Estimates, from a fitted model

For each compound: ML-estimated Debye temperature Θ_D [K]; ML-estimated formation enthalpy [eV/at.]; ML-estimated melting temperature [kelvin]; ML-estimated shear modulus [GPa]; ML-estimated bulk modulus [GPa]
Sr2Ag0.4V2In1.6OF2, 280, -2.01, 1468, 41.8, 77
Ge9Ru25, 400, -0.10, 1838, 101, 261
LaFePO0.95F0.05, 360, -2.14, 1822, 52, 98
Eu4Fe2O9, 380, -2.90, 2043, 56, 140
TaSi13, 540, -0.03, 1414, 71, 108
Ba0.21Sr20.79Mn4Bi18, 160, -0.90, 1426, 19.5, 35.4
YZrCu4, 300, -0.25, 1258, 39.9, 107
Fd-3m Co2GeTe4, 210, -0.20, 960, 24.5, 54
Fddd Cs2Pd3Se4, 130, -0.78, 1069, 7.7, 20.3
Ti6Ni7Ir16, 370, -0.54, 1999, 138, 267
Ti4CoSiC2N3, 720, -1.18, 2139, 134, 242
K3Na6Ta2O20, 310, -1.55, 926, 17.8, 36.1
TiPd2B, 320, -0.61, 1661, 60, 192
CeZnCl6, 180, -1.87, 587, 8.8, 17.4
CeSe0.08S0.92, 290, -2.29, 2619, 44.7, 83
Er0.9Ho0.1Si1.67, 380, -0.68, 1755, 56, 96